ML-r²SCAN gives orthorhombic Sr2Ta3VNiPd2 [Amm2] a cell volume per atom of 20.4 A^3/atom.
ML-r²SCAN predicts that monoclinic Cu3BiO4I [P2] has a band gap pressure coefficient of 15 meV/GPa.
ML-r²SCAN predicts that rhombohedral ScAuGa4Si2 [R-3m] has a cell volume per atom of 18.5 A^3/atom.
ML-r²SCAN gives CrNiSb [P-62m] a magnetisation μ0M of 0.787 T.
ML-r²SCAN predicts that triclinic Zr4O5As2 [P1] has a band gap pressure coefficient of -4 meV/GPa.
ML-r²SCAN predicts that monoclinic Zn16Nb7SbN24 [Pm] has a ΣI_IR of 23686 km/mol.
ML-r²SCAN gives the (101) surface of BaS2O7 [P-1] an occupied surface-state energy referenced to the valence band top of 0.476 eV.
ML-r2SCAN shifted to the HSE06 gap + SOC gives monoclinic Cs3KAu2Bi2 [Pm] a c-axis refractive index at 589 nm of 3.91.